Machine-learning estimates for possibly hypothetical materials (not calculations)

Hg0.625Zn0.375Se0.8125Te0.1875/Zn0.0625Cd0.5Mg0.4375S interface on a (110) Zn0.0625Cd0.9375S substrate by ML-HSE06+SOC (remark: this method failed a lab check) → VBO (Hg0.625Zn0.375Se0.8125Te0.1875 relative to Zn0.0625Cd0.5Mg0.4375S) 1.53 eV
In0.25Al0.625Ga0.125N/In0.0625Al0.375Ga0.5625N interface on a (0001) GaN substrate by ML-HSE06+SOC (remark: this method failed a lab check) → VBO (In0.25Al0.625Ga0.125N relative to In0.0625Al0.375Ga0.5625N) 0.05 eV
SiGe (Ge content 31.25%)/SiGe (Ge content 21.875%) interface on a (001) Si substrate by ML-HSE06+SOC (remark: this method failed a lab check) → VBO (Si0.6875Ge0.3125 relative to Si0.78125Ge0.21875) 0.10 eV
ZnCdSe (Zn content 43.75%)/GaAsSb (Sb content 50%) interface on a (001) InP substrate by ML-HSE06+SOC (remark: this method failed a lab check) → VBO (Zn0.4375Cd0.5625Se relative to GaAs0.5Sb0.5) -1.24 eV
In0.5Ga0.5As0.625P0.375/In0.6875Ga0.3125As0.75Sb0.25 on InP(001) by ML-HSE06+SOC (remark: this method failed a lab check) → VBO (In0.5Ga0.5As0.625P0.375 relative to In0.6875Ga0.3125As0.75Sb0.25) -0.47 eV
Al0.5625Ga0.4375As0.1875P0.8125/InAlP (In content 6.25%) interface on a (001) GaAs0.1875P0.8125 substrate by ML-HSE06+SOC (remark: this method failed a lab check) → VBO (Al0.5625Ga0.4375As0.1875P0.8125 relative to In0.0625Al0.9375P) 0.34 eV
GaAsP (P content 43.75%)/GaAsP (P content 12.5%) interface on a (001) In0.25Ga0.75As substrate by ML-HSE06+SOC (remark: this method failed a lab check) → VBO (GaAs0.5625P0.4375 relative to GaAs0.875P0.125) -0.07 eV
In0.4375Ga0.5625As/In0.1875Ga0.8125As on InP(001) by ML-HSE06+SOC (remark: this method failed a lab check) → VBO (In0.4375Ga0.5625As relative to In0.1875Ga0.8125As) -0.09 eV
InAlP (In content 93.75%)/AlAsSb (Sb content 25%) interface on a (001) GaAs substrate by ML-HSE06+SOC (remark: this method failed a lab check) → VBO (In0.9375Al0.0625P relative to AlAs0.75Sb0.25) -0.33 eV
SiSn (Sn content 6.25%)/SiGe (Ge content 40.625%) interface on a (110) GaAs substrate by ML-HSE06+SOC (remark: this method failed a lab check) → VBO (Si0.9375Sn0.0625 relative to Si0.59375Ge0.40625) -0.12 eV
MgZnO (Mg content 31.25%)/AlGaN (Al content 18.75%) interface on a (0001) Cd0.1875Zn0.8125O substrate by ML-HSE06+SOC (remark: this method failed a lab check) → VBO (Mg0.3125Zn0.6875O relative to Al0.1875Ga0.8125N) -0.19 eV
In0.375Al0.625As0.4375Sb0.5625/In0.4375Al0.4375Ga0.125Sb interface on a (110) InSb substrate by ML-HSE06+SOC (remark: this method failed a lab check) → VBO (In0.375Al0.625As0.4375Sb0.5625 relative to In0.4375Al0.4375Ga0.125Sb) -0.10 eV
InGaAs (In content 50%)/InAsSb (Sb content 37.5%) interface on a (001) In0.3Ga0.7As substrate by ML-HSE06+SOC (remark: this method failed a lab check) → VBO (In0.5Ga0.5As relative to InAs0.625Sb0.375) -0.68 eV
ZnCdSe (Zn content 43.75%)/HgMgSe (Hg content 25%) interface on a (110) GaSb substrate by ML-HSE06+SOC (remark: this method failed a lab check) → VBO (Zn0.4375Cd0.5625Se relative to Hg0.25Mg0.75Se) 0.36 eV
InGaAs (In content 12.5%)/InGaAs (In content 18.75%) interface on a (001) GaAs substrate by ML-HSE06+SOC (remark: this method failed a lab check) → VBO (In0.125Ga0.875As relative to In0.1875Ga0.8125As) -0.02 eV
SiGe (Ge content 53.125%)/Ge interface on a (001) GaAs substrate by ML-HSE06+SOC (remark: this method failed a lab check) → VBO (Si0.46875Ge0.53125 relative to Ge) -0.33 eV
In0.125Al0.4375Ga0.4375As/Al0.875Ga0.125As0.8125P0.1875 interface on a (001) GaP substrate by ML-HSE06+SOC (remark: this method failed a lab check) → VBO (In0.125Al0.4375Ga0.4375As relative to Al0.875Ga0.125As0.8125P0.1875) 0.46 eV
InAs0.125P0.875/In0.25Al0.75As0.375Sb0.625 on InP(001) by ML-HSE06+SOC (remark: this method failed a lab check) → VBO (InAs0.125P0.875 relative to In0.25Al0.75As0.375Sb0.625) -0.70 eV
Al0.875Ga0.125As0.875P0.125/GaAsSb (Sb content 50%) interface on a (001) CdTe substrate by ML-HSE06+SOC (remark: this method failed a lab check) → VBO (Al0.875Ga0.125As0.875P0.125 relative to GaAs0.5Sb0.5) -0.55 eV
InPSb (Sb content 31.25%)/CdS interface on a (001) GaP substrate by ML-HSE06+SOC (remark: this method failed a lab check) → VBO (InP0.6875Sb0.3125 relative to CdS) 1.91 eV
Ge0.875Sn0.125/Si0.28125Ge0.71875 on Si0.75Ge0.25(001) by ML-HSE06+SOC (remark: this method failed a lab check) → VBO (Ge0.875Sn0.125 relative to Si0.28125Ge0.71875) 0.56 eV
InAsP (P content 93.75%)/ZnMgSe (Zn content 37.5%) interface on a (001) InP substrate by ML-HSE06+SOC (remark: this method failed a lab check) → VBO (InAs0.0625P0.9375 relative to Zn0.375Mg0.625Se) 0.97 eV
InAlP (In content 31.25%)/MgTe interface on a (001) GaAs0.625P0.375 substrate by ML-HSE06+SOC (remark: this method failed a lab check) → VBO (In0.3125Al0.6875P relative to MgTe) -0.50 eV
AlAs0.375P0.625/AlAs0.1875P0.8125 on GaAs0.3125P0.6875(001) by ML-HSE06+SOC (remark: this method failed a lab check) → VBO (AlAs0.375P0.625 relative to AlAs0.1875P0.8125) 0.14 eV